Estimates from a network trained on simulations (not calculations).

When Ca8Ir24Ga15Al (space group Cmm2) is calculated with ML-r2SCAN meta-GGA, the B0 is 173 GPa.
When YTiO3 (space group Cc) is calculated with ML-r²SCAN+U, the formation enthalpy is -3.53 eV per atom.
When Lu3CuSnSe7 (space group P63) is calculated with ML-r2SCAN meta-GGA, the G-modulus is 24.2 GPa.
We ran ML-HSE06 + spin-orbit coupling on InAs0.1875P0.8125/Al0.3125Ga0.6875As0.375Sb0.625 on InP(001) (remark: this method failed a lab check) and found that its valence band offset (first layer relative to the second layer) is -0.71 eV.